Machine-learning estimates for possibly hypothetical materials (not simulated directly)

Within ML-HSE06 with spin–orbit coupling, the interface of GaSb with In0.6875Ga0.3125P0.5Sb0.5, pseudomorphic on GaSb(110) (remark: this method failed a lab check) is found to have a hole barrier from the first layer into the second of 0.37 eV.
amorphous Si0.69Ca0.23B0.08O0.69N0.69 was studied in ML-DFT (r2SCAN) (remark: a learned potential made the glass), where its static dielectric constant equals 8.5.
Within ML-r²SCAN+rVV10, Ag2PdCl5 in Cmcm is found to have a predicted band gap of 0.00 eV.
Within ML-hybrid DFT (HSE06), YbPtIn2 in Cmcm is found to have a predicted band gap of 0.00 eV.
amorphous SnO2-ZnO-Ga2O3-Al2O3 (28.6 mol% ZnO, 8.6 mol% Ga2O3 and 5.7 mol% Al2O3, balance SnO2) was studied in ML-r²SCAN+rVV10 (remark: a learned potential made the glass), where its density equals 5.97 g/cm³.
Within ML-r²SCAN+D3, amorphous Ge8Sb15S10Te67 (remark: a learned potential made the glass) is found to have a predicted gap without tail states of 0.96 eV.
the interface of Si0.78125Ge0.125Sn0.09375 with Ga0.5625Al0.4375As, pseudomorphic on Al0.3125Ga0.6875As(001) was studied in ML-HSE06 with spin–orbit coupling (remark: this method failed a lab check), where its hole barrier from the first layer into the second equals 0.35 eV.
C10H9CuNb2O8 in P-1 was studied in ML-r²SCAN+rVV10, where its formation energy equals -0.79 eV/atom.
an amorphous SiO2–HfO2 dielectric stack incorporating a layer of Ac–Sm–O with cation fractions of 50% Ac and 50% Sm was studied in ML-DFT (r2SCAN) (remark: a learned potential made the glass; this method failed a lab check; the HfO2 is largely crystalline), where its threshold shift equals -0.558 V.
Within ML-DFT (r2SCAN), the (001) surface plane of HfPt4Zn3 in I4/mmm is found to have a work function of 4.20 eV.
Within ML-r²SCAN+rVV10 with HSE06 band edges, a KCl (100)/trigonal SiO2 (10-11) heterostructure, lattice match 2 is found to have a valence offset (film less substrate) of 1.59 eV.
Within ML-r²SCAN+rVV10, amorphous Te66Ge24In10 (remark: a learned potential made the glass) is found to have a Young's modulus of 23.4 GPa.